Formula & Space group & Theory & Result \\
\hline
Co$_2$O(AsO$_4$) & No. 15 & ML-r2SCAN+U & effective mass of a hole (m*$_h$) 3.05 m_0 \\
K2Mg3Be3Ag2Te8 & P-1 & ML-r2SCAN+rVV10 & effective mass of a hole (m*$_h$) 0.78 m_0 \\
Tl$_2$U$_2$SiO$_8$F$_2$ & No. 141 & ML-DFT-r2SCAN & effective mass of a hole (m*$_h$) 2.18 m_0 \\
Sr5Ru3O12Cl & P63 & ML-r2SCAN+U & effective mass of a hole (m*$_h$) 24.9 m_0 \\
RbSbTeP$_2$Se$_3$S$_3$ & No. 149 & ML-r2SCAN+rVV10 & effective mass of a hole (m*$_h$) 2.64 m_0 \\
HeTiTl$_2$SiO$_7$ & No. 4 & ML-DFT-r2SCAN & effective mass of a hole (m*$_h$) 3.5 m_0 \\
Li$_2$Ge$_4$S$_9$ & No. 44 & ML-DFT-r2SCAN & effective mass of a hole (m*$_h$) 1.63 m_0 \\
ZnScGaO4 & R3m & ML-r2SCAN+rVV10 & effective mass of a hole (m*$_h$) 2.58 m_0 \\
Ca$_3$MoN$_4$ & No. 62 & ML-DFT-r2SCAN & effective mass of a hole (m*$_h$) 2.83 m_0 \\
Na3Y3AlTl3Fe6F30 & P-4 & ML-DFT-r2SCAN & effective mass of a hole (m*$_h$) 48 m_0 \\
LiInSnPO$_4$F$_4$ & No. 4 & ML-DFT-r2SCAN & effective mass of a hole (m*$_h$) 5.9 m_0 \\
Al$_{10}$In$_2$Sb$_9$P$_3$ & No. 122 & ML-r2SCAN+rVV10 & effective mass of a hole (m*$_h$) 0.48 m_0 \\
AcMg2MnH8 & P-3m1 & ML-DFT-r2SCAN & effective mass of a hole (m*$_h$) 3.6 m_0 \\
MgSb2O6 & P42/mnm & ML-DFT-r2SCAN & effective mass of a hole (m*$_h$) 1.74 m_0 \\
CdZn3(CN2)4 & C222 & ML-HSE06 with spin-orbit coupling where it matters, averaged at 300 K, over all directions & ⟨m$_h$*⟩ (HSE06) 1.90 m_0 \\
LuY$_3$Ti$_4$O$_{14}$ & No. 166 & ML-DFT-r2SCAN & effective mass of a hole (m*$_h$) 1.59 m_0 \\
KDy2SbCl3F7 & P21/m & ML-DFT-r2SCAN & effective mass of a hole (m*$_h$) 3.7 m_0 \\
AgNb2O6 & P21/c & ML-DFT-r2SCAN & effective mass of a hole (m*$_h$) 5.1 m_0 \\
TaO(VO$_4$) & No. 9 & ML-DFT-r2SCAN & effective mass of a hole (m*$_h$) 2.71 m_0 \\
Mn$_3$Se$_2$I$_2$ & No. 12 & ML-r2SCAN+rVV10 & effective mass of a hole (m*$_h$) 0.81 m_0 \\
Sr$_2$LiLa$_2$AgSe$_2$S$_4$ & No. 158 & ML-r2SCAN+rVV10 & effective mass of a hole (m*$_h$) 1.42 m_0 \\
BaEu2(PO4)2 & Pmn21 & ML-DFT-r2SCAN & effective mass of a hole (m*$_h$) 48 m_0 \\
LiScP2Se6 & P63/mmc & ML-r2SCAN+rVV10 & effective mass of a hole (m*$_h$) 1.46 m_0 \\
RbGa(CO$_3$)$_2$ & No. 148 & ML-DFT-r2SCAN & effective mass of a hole (m*$_h$) 6.2 m_0 \\
MgSnTe$_2$ & No. 84 & ML-r2SCAN+rVV10 & effective mass of a hole (m*$_h$) 0.76 m_0 \\
KTl$_2$InCl$_6$ & No. 148 & ML-r2SCAN+rVV10 & effective mass of a hole (m*$_h$) 3.10 m_0 \\
Sr$_{10}$La$_5$As$_2$P$_3$Se$_{25}$ & No. 8 & ML-r2SCAN+rVV10 & effective mass of a hole (m*$_h$) 2.96 m_0 \\
FrAgS & No. 2 & ML-r2SCAN+rVV10 & effective mass of a hole (m*$_h$) 1.61 m_0 \\
Br$_2$Sn$_2$O$_7$ & No. 4 & ML-DFT-r2SCAN & effective mass of a hole (m*$_h$) 5.4 m_0 \\
Er2 Pb1 S4 & Cmme, orthorhombic & ML-r2SCAN+rVV10, without spin-orbit coupling, averaged at 300 K, over all directions & avg. m$_h$* 0.75 m_0 \\
ZnIn$_2$Se$_2$S$_2$ & No. 111 & ML-r2SCAN+rVV10 & effective mass of a hole (m*$_h$) 0.77 m_0 \\
ordered Cs$_{1.5}$K$_{0.5}$S & No. 115 & ML-r2SCAN+rVV10 & effective mass of a hole (m*$_h$) 2.86 m_0 \\